Estimated by a model fitted to DFT

According to ML-estimated r²SCAN+rVV10, Fd-3m YRh2(110) on Pnma YAlO3(001) (remark: this method failed a lab check: work of separation) has a work of separation of 1.8 J/m².
At the ML-estimated r²SCAN+rVV10 level, Ni3C(01-12) on MgTe(11-20) (remark: this method failed a lab check: work of separation) shows a work of separation of 1.6 J/m².
According to ML-estimated r²SCAN+rVV10, MgSe2(110) on YNiSb(110) has a work of separation of 1.9 J/m².
At the ML-estimated r²SCAN+rVV10 level, Imm2 Cu2GeTe3(010) on I-42d ZnGeAs2(101) (remark: this method failed a lab check: work of separation) shows a work of separation of 0.7 J/m².
According to ML-estimated r²SCAN+rVV10, Cmcm NiB(111) on Pm-3m YMg(110) has a work of separation of 3 J/m².
According to ML-estimated r²SCAN+rVV10, TaMoN(001) on PbZrO3(001) (remark: this method failed a lab check: work of separation) has a work of separation of 2.2 J/m².
According to ML-estimated r²SCAN+rVV10, AgYTe2(001) on ferroelectric orthorhombic ZrO2(100) has a work of separation of 0.8 J/m².
At the ML-estimated r²SCAN+rVV10 level, AlB2-type YSi2(10-11) on LaNbO4(010) (remark: this method failed a lab check: work of separation) shows a work of separation of 0.9 J/m².
According to ML-estimated r²SCAN+rVV10, HfSi2(010) on Hf5Te4(110) has a work of separation of 2 J/m².
At the ML-estimated r²SCAN+rVV10 level, Fe3Al2Si4(010) on Ni(110) shows a work of separation of 4.8 J/m².
At the ML-estimated r²SCAN+rVV10 level, P-43m Cu3NbS4(110) on R-3c Ga2O3(01-12) shows a work of separation of 0.7 J/m².
At the ML-estimated r²SCAN+rVV10 level, Sb2AsS2(20-1) on SrO(100) shows a work of separation of 0.5 J/m².
According to ML-estimated r²SCAN+rVV10, LuRh2(100) on WO3(001) (remark: this method failed a lab check: work of separation) has a work of separation of 2.9 J/m².
At the ML-estimated r²SCAN+rVV10 level, Mo(111) on AlAs(110) (remark: this method failed a lab check: work of separation) shows a work of separation of 2.9 J/m².
At the ML-estimated r²SCAN+rVV10 level, CoPt(001) on Ni3Si(110) shows a work of separation of 4.3 J/m².
According to ML-estimated r²SCAN+rVV10, Ni3Si(111) on PbS(111) (remark: this method failed a lab check: work of separation) has a work of separation of 0.9 J/m².
At the ML-estimated r²SCAN+rVV10 level, VN(100) on Te2SO7(010) (remark: this method failed a lab check: work of separation) shows a work of separation of 0.4 J/m².
According to ML-estimated r²SCAN+rVV10, ZrTe2(0001) on ZrIr3(100) has a work of separation of 1.9 J/m².
At the ML-estimated r²SCAN+rVV10 level, MoO3(100) on SrS2(001) shows a work of separation of 0.5 J/m².
At the ML-estimated r²SCAN+rVV10 level, TiSi2(111) [Fddd] on Sc3InN(100) shows a work of separation of 2.5 J/m².
At the ML-estimated r²SCAN+rVV10 level, Cs2TeCl6(110) on Sb2TeSe2(0001) shows a work of separation of 0.2 J/m².
According to ML-estimated r²SCAN+rVV10, C2/m Ga4GeO8(001) on I4/mmm PbF4(001) has a work of separation of 1.4 J/m².
At the ML-estimated r²SCAN+rVV10 level, Rh(111) on RbSmSe2(0001) (remark: this method failed a lab check: work of separation) shows a work of separation of 0.5 J/m².
According to ML-estimated r²SCAN+rVV10, Pm-3m CoGa(110) on R-3c TeO3(12-32) (remark: this method failed a lab check: work of separation) has a work of separation of 2.5 J/m².